{"compound": "NiPdSn", "space_group": "Cm, No. 8", "method": "ML-DFT (r2SCAN)", "formation energy [eV/atom]": -0.29}
{"compound": "Mg3MoO6", "space_group": "R3, No. 146", "method": "ML-r2SCAN, quasi-harmonic to first order", "mean linear thermal expansion coefficient at 300 K from r2SCAN [×10⁻⁶ K⁻¹]": 9.6}
{"compound": "amorphous SiO2/HfO2 with an oxide layer of 75% Nd and 25% Ac", "method": "ML-DFT (r2SCAN)", "remark": "a learned potential made the glass; this method failed a lab check; the HfO2 is largely crystalline", "ΔVth [V]": -0.590}
{"compound": "ordered Hf0.5Ti0.5SnO3", "space_group": "R3, No. 146", "system": "paired Ti-on-Hf and Hf-on-Ti antisites, charge: 0", "method": "ML-DFT (r2SCAN)", "energy required to interchange two atoms on nearby lattice sites [eV]": -0.08}
{"compound": "CuAu (101)/Ta2O5 (100)", "method": "ML-r2SCAN+rVV10", "remark": "this method failed a lab check", "work of separation W_sep [J/m^2]": 0.74}
{"compound": "Cs2ThTe3", "space_group": "C2/m", "system": "(11-1) surface", "method": "ML-r2SCAN+rVV10", "surface energy σ [J/m^2]": 0.32}
{"compound": "Na3La2CeS6", "space_group": "C2/m, No. 12", "system": "Vac_{Ce} center, under the most favorable growth conditions for the defect", "method": "ML-r2SCAN with HSE06 band edges", "remark": "further charges may be stable", "ΔHf (EF = E_VBM + Eg/2) [eV]": 1.35}
{"compound": "largely disordered NbPt on top of a-Al2O3", "method": "ML-DFT (r2SCAN)", "remark": "a learned potential made the glass", "unrelaxed Wad [J/m^2]": 3.03}
{"compound": "Si0.71875Ge0.21875Sn0.0625/SiGe (Ge fraction 0.375) heterostructure, (001) orientation, at the in-plane lattice constant of Si0.5Ge0.5", "method": "ML-HSE06 with spin–orbit coupling", "remark": "this method failed a lab check", "CBO (second layer − the first layer) [eV]": 0.01}
{"compound": "PrCu2Pt2", "space_group": "I4/mmm, No. 139", "method": "ML-DFT (r2SCAN)", "unscreened plasma frequency [eV]": 4.57}
{"compound": "V3AlB8", "space_group": "P-6m2, No. 187", "method": "ML-r2SCAN, quasi-harmonic to first order", "mean linear thermal expansion coefficient at 300 K from r2SCAN [×10⁻⁶ K⁻¹]": 6.7}
{"compound": "ThGe (100)/AgAlO2 (10-10) stack", "method": "ML-r2SCAN+rVV10 with HSE06 band edges", "remark": "this method failed a lab check", "n-type barrier height [eV]": 0.58}
{"compound": "LiZnBS3", "space_group": "Cc, No. 9", "method": "ML-DFT (r2SCAN)", "electronic part of the relative permittivity (εel)": 4.83}
{"compound": "Mo on AlGaN2(000-1)", "method": "ML-DFT (r2SCAN)", "interfacial energy per unit area (γ_int) [J/m^2]": 1.45}
{"compound": "LaGaO3/NaTaO3 heterostructure, (001) orientation, at the in-plane lattice constant of La0.5Y0.5AlO3", "method": "an ML model of a dielectric-dependent hybrid with spin–orbit coupling", "remark": "this method failed a lab check", "VBO (first layer − the second layer) [eV]": 0.33}
{"compound": "KLaTiS4", "space_group": "P21/m, No. 11", "method": "ML-r2SCAN+rVV10", "formation energy [eV/atom]": -1.90}